Machine-learning estimates, not calculations

Q: What does ML-estimated r2SCAN give for V_{C}-mediated Na_{C} diffusion in 4H-SiC in P6₃mc (-1 charge state)?
A: The migration barrier is 4.78 eV.